Calculated results with some random noise added

C-type Sc2O3, nearest-neighbor pair of a V_Sc vacancy and a missing O atom
functional: approximate HSE06
pair binding energy (v_O(+2) + v_Sc(-3) → v_O–v_Sc(-1)): 2.45 eV

In2O3 in Ia-3, Mg migration by the vacancy mechanism, bixbyite, on In's site, paired with a vacancy of In, charge -4
functional: approximate r2SCAN
remark: The guest and the vacancy have formal charges of one sign, so they may repel, and be kept together only by the definition
migration enthalpy (in all three dimensions): 2.28 eV

beta-Ga2O3 in C2/m, S on O's site next to Sn on Ga's site
functional: approximate HSE06
binding energy of the neutral pair: -0.14 eV

diamond cubic Si, Te occupying one Si site next to a single B atom replacing Si
functional: approximate HSE06
binding energy (positive if they attract) (B_Si(-1) + Te_Si(+2) → B_Si–Te_Si(+1)): 1.31 eV

hafnon (HfSiO4), La_Hf substitution next to a Si_Hf substitution
functional: approximate HSE06
charge transition level (-2/-3) below the conduction band minimum: 1.26 eV

alpha-Al2O3, Si occupying one Al site and one Cl atom in place of a host O atom side by side
functional: approximate HSE06
remark: some electrons of Si_Al(-2) may be the host's own
complex binding energy for total charge -1: 2.39 eV

hexagonal GaN, P-on-N substitution paired with Cd occupying one Ga site at nearest-neighbour distance
functional: approximate HSE06
remark: Cd_Ga–P_N can rearrange into a lower defect
binding energy (positive if they attract) (Cd_Ga(0) + P_N(0) → Cd_Ga–P_N(0)): 0.17 eV

2H-AlN, Be on Al's site next to Si on Al's site
functional: approximate HSE06
binding energy associated with Be_Al(-1) + Si_Al(+1) → Be_Al–Si_Al(0): 0.75 eV

monoclinic ZrO2 in P21/c, Ga on Zr's site next to interstitial F
functional: approximate HSE06
remark: the host may rearrange around F_i(0); F_i can rearrange into a lower defect
binding energy (positive if they attract) (Ga_Zr(0) + F_i(0) → Ga_Zr–F_i(0)): 2.04 eV

argutite (GeO2), nearest-neighbor pair of substitutional Al on the Ge sublattice and Al in place of one Ge atom
functional: approximate HSE06
binding energy (positive if they attract) (Fermi level at mid-gap): -0.38 eV

ZrSiO4 in I41/amd, nearest-neighbor pair of substitutional nitrogen on the oxygen sublattice and lanthanum substituting for zirconium
functional: approximate HSE06
remark: La_Zr–N_O(+5) may not be converged; the host may rearrange around La_Zr–N_O(+5); N_O(+5) can rearrange into a lower defect; N_O(+5) may not be converged; the host may rearrange around N_O(+5)
binding energy (positive if they attract) (La_Zr(0) + N_O(+5) → La_Zr–N_O(+5)): 0.83 eV

bulk hexagonal BN, Al_B-N_B complex
functional: approximate HSE06
remark: N_B(+2) may not be converged
energy released by the reaction Al_B(0) + N_B(+2) → Al_B–N_B(+2): 0.5 eV

diamond-cubic Ge, nearest-neighbor pair of tin at a germanium site and a C_Ge substitution
functional: approximate HSE06
association energy for C_Ge(0) + Sn_Ge(0) → C_Ge–Sn_Ge(0): 0.01 eV

4H-SiC, Cl on C's site next to interstitial O
functional: approximate HSE06
binding energy (positive if they attract) (Cl_C(+3) + O_i(0) → Cl_C–O_i(+3)): -0.1 eV

InGaZnO4 in P2/m, In monovacancy adjacent to Si substituting for Ga, an ordered alloy
functional: approximate HSE06
remark: Si_Ga–v_In can rearrange into a lower defect
binding energy (positive if they attract) (Si_Ga(+1) + v_In(-2) → Si_Ga–v_In(-1)): 0.64 eV

zinc-blende GaP, O on P's site
functional: approximate HSE06
transition level above valence band (+1/0): 1.35 eV

monoclinic HfO2 in P21/c, Si at a Hf site next to a Ta atom occupying a Hf site
functional: approximate HSE06
reaction energy gain for Si_Hf(0) + Ta_Hf(0) → Si_Hf–Ta_Hf(0): 0.24 eV

HfZrO4 in Pc, F on the O sublattice in the first coordination shell of substitutional Ti on the Hf site, an ordered alloy
functional: approximate HSE06
charge-conserving binding energy for F_O(+1) + Ti_Hf(+1) → F_O–Ti_Hf(+2): 0.28 eV

beta-Si3N4 in P63/m, C_N-Mg_Si complex
functional: approximate HSE06
remark: C_N–Mg_Si can rearrange into a lower defect
ε(+1/0) − E_V: 0.34 eV

ZnTe in F-43m, interstitial manganese diffusion, zinc-blende, charge +2, unpaired electrons: 5
functional: approximate r2SCAN
activation energy for migration (in all three dimensions): 0.33 eV

litharge-type SnO, complex of substitutional nitrogen on the oxygen sublattice and an yttrium atom occupying a tin site
functional: approximate HSE06
remark: N_O–Y_Sn(0) has rearranged away from the named sites
equilibrium binding energy at the conduction band's bottom: 0.39 eV

rock-salt TiC, Ga on the Ti site paired with a Ti vacancy
functional: approximate r2SCAN
remark: The search reached its limit of time before it had tried every likely hop, so a lower path is likelier than usual; In r2SCAN the search met a form with two or more host atoms on other elements' sites, 3.9 eV under the path's top; The C atoms round a vacancy of Ti can bond to each other in many ways, of which a search meets only some
diffusion barrier (in all three dimensions): 7.17 eV

cubic Y2O3 in Ia-3, nearest-neighbour pair of the O monovacancy and a single H interstitial
functional: approximate HSE06
binding energy (positive if they attract) (Fermi level at the host's own trapped hole's level): -0.55 eV

zinc-blende InP, P on In's site next to a vacancy of In
functional: approximate HSE06
remark: P_In–v_In(+1) can rearrange into a lower defect; P_In–v_In can rearrange into a lower defect
+1/0 ionization level above the VBM: 0.07 eV

SiGe, ordered as zinc blende (the real alloy is random), F_i interstitial beside Ga substituting for Si
functional: approximate HSE06
remark: Ga_Si–F_i(0) can rearrange into a lower defect; Ga_Si–F_i can rearrange into a lower defect; F_i can rearrange into a lower defect
binding energy (positive if they attract) (Fermi level at mid-gap): -0.11 eV